These calculated values have been blurred a little, so none is exact.

The entry for single-layer PtS<sub>2</sub> on a MoSi<sub>2</sub>(110) electrode records the approximate r2SCAN+rVV10 unrelaxed work of separation W<sub>sep</sub> as about 0.76 J m⁻².
We consider a largely disordered Ni<sub>3</sub>Sr/Al<sub>2</sub>O<sub>3</sub> gate stack, interfacial oxygen 7 nm⁻² (remark: a learned potential made the glass), for which the approximate r2SCAN unrelaxed work of separation is about 2.2 J m⁻².
Within the approximate r2SCAN approximation, the unrelaxed work of separation for a crystalline Os/Al<sub>2</sub>O<sub>3</sub> gate stack (remark: a learned potential made the glass) takes the value 1.6 J m⁻².
The unrelaxed work of separation W<sub>sep</sub> obtained with approximate r2SCAN+rVV10 for monolayer GaS on Pt(111) is about 0.95 J m⁻².
[approximate r2SCAN] The unrelaxed work of separation for a crystalline Ir/Al<sub>2</sub>O<sub>3</sub> gate stack, interfacial oxygen 2 nm⁻² (remark: a learned potential made the glass) is about 2.0 J m⁻².
This section concerns monolayer phosphorene on Rh(110) (remark: the sheet didn't stay whole), whose unrelaxed work of separation W<sub>sep</sub> in approximate r2SCAN+rVV10 is 5.51 J m⁻².
